Surrogate-model predictions

Ba on the Hf site next to B on the Hf site in m-hafnium oxide was studied in estimated HSE06 hybrid DFT, where its pairing energy for B_Hf⁻ + Ba_Hf⁰ → (B_Hf–Ba_Hf)⁻ (positive means attraction) equals 2.43 eV.
Cd on Ga's site next to Hf on Ga's site in beta-Ga2O3 (C2/m) was studied in ML-HSE06 hybrid DFT, where its pairing energy for Fermi level at the host's own trapped hole's level (positive means attraction) equals -0.16 eV.
Within surrogate HSE06 hybrid DFT, P on the O site next to Na on the Mg site in cubic magnesium oxide (Fm-3m) is found to have a pairing energy for neutral pair from neutral constituents (positive means attraction) of 2.62 eV.
Within ML-predicted HSE06 hybrid DFT, a substitutional Si impurity next to a substitutional B impurity in cubic carbon (Fd-3m) is found to have a pairing energy for B_C⁻ + Si_C⁰ + h⁺ → (B_C–Si_C)⁰ (positive means attraction) of 0.29 eV.
The Na interstitial next to Ba on the Al site in sapphire (alumina) was studied in ML-estimated HSE06 hybrid DFT, where its pairing energy for Fermi level in the middle of the gap (positive means attraction) equals 0.73 eV.
Within ML-predicted HSE06 hybrid DFT, the Be interstitial next to Mn on the La site in hexagonal lanthanum oxide is found to have a pairing energy for Mn_La²⁻ + Be_i⁰ → (Mn_La–Be_i)²⁻ (positive means attraction) of 0.85 eV.
Sr on the Si site next to Mo on the Si site in tetragonal hafnium silicate (I41/amd) was studied in surrogate HSE06 hybrid DFT, where its pairing energy for Mo_Si²⁺ + Sr_Si⁺ → (Mo_Si–Sr_Si)³⁺ (positive means attraction) equals -0.23 eV.
Within estimated HSE06 hybrid DFT, Hf on Al's site next to interstitial Li in wurtzite AlN (P63mc) is found to have a pairing energy for Hf_Al⁰ + Li_i⁻ → (Hf_Al–Li_i)⁻ (positive means attraction) of 1.7 eV.
Within ML-predicted HSE06 hybrid DFT, Y on Ga's site next to interstitial Cr in wurtzite GaN (P63mc) is found to have a pairing energy for Y_Ga⁰ + Cr_i⁺ → (Y_Ga–Cr_i)⁺ (positive means attraction) of 0.27 eV.
The Co interstitial next to a substitutional As impurity in diamond cubic silicon (Fd-3m) was studied in ML-predicted HSE06 hybrid DFT, where its pairing energy for neutral pair from neutral constituents (positive means attraction) equals 0.22 eV.
O on the Si site next to N on the C site in 4H-silicon carbide was studied in surrogate HSE06 hybrid DFT, where its pairing energy for Fermi level at the valence band maximum (positive means attraction) equals -0.25 eV.
Within estimated HSE06 hybrid DFT, Re on the Mo site next to Nb on the Mo site in 2H-molybdenum disulfide (P63/mmc) is found to have a pairing energy for neutral pair from neutral constituents (positive means attraction) of 1.35 eV.